Estimates, from a fitted model

# ML-estimated atomic volume [Å³]; ML-estimated nanoindentation hardness [GPa]
Ti₈GaCN | 14.5 8
Er0.05Sc0.95Ge6Pt6 | 16.4 6.2
InCsBP₂HO₉ | 13.2 4.6
FeMnF₆ | 12.8 3.9
Li2Sm5In9 | 25 2.7
Zn2CaGeSe4 | 24 2.5
CaNi₂SeO₆ (Fm3̄m, cubic) | 11.4 6.2
Mg₄Bi₄In₂Se₁₃ | 26 1.3
Fe₃TiLa₅GeO₁₆ | 12.5 8
Ni₀.₇PrCu₀.₃ | 22 2.4
CoH₄C₆O₂Cl₁.₉₂I₀.₀₈ | 13.5 2.2
CrFeCuS₄ | 17.3 3.1
CAu3Si2Br13 | 31 0.9
Zr₃Si (P4₂/n, tetragonal) | 20 9
Al₃CsH₁₂N₂ | 13.2 2.1
PdBiKO₃ | 16.7 3.4
BiPbCS2Cl4 | 25 0.8
Na10Sn3As6 | 25 1.9
GdNiSe2 | 20 2.4
Ag₉O₄F₈BrN₂ | 14.9 0.78
CsBeAlF6 | 14.7 3.2
HTmCoWO6 | 10.8 6.6
BH₅Br₄O₂ | 17.0 0.8
Cu₁.₈₉Ni₀.₁₁O | 12.7 2.4